Estimates, from a fitted model

Each compound, then its ML-estimated band-gap energy [eV]
Tb1.9Dy0.1S3 | 2.55
Cd0.96Hg0.04Se | 1.54
KCl0.06F0.94 (Fm-3m) | 9.90
Fe0.665Zn0.285O | 1.85
SnMg3Sb2Se8 | 1.24
LiTa0.03P0.97S3 | 2.40
WZnS4 | 2.09
Cd2InGe2P5 | 1.63
Bi2Te0.32Se2.68 | 0.32
Cs3Sb1.94Bi0.06Cl9 | 2.90
Mn4RbAs3O12 | 3.30
Zn0.2Pb0.8Se | 0.76
K2CoCr4O14·2H2O | 1.62
CdCu2GeSe3.62S0.38 | 1.35
Pr2Br0.1Cl2.9N (Ibam) | 3.75
Ir2EuRb5Br3Cl12 | 1.74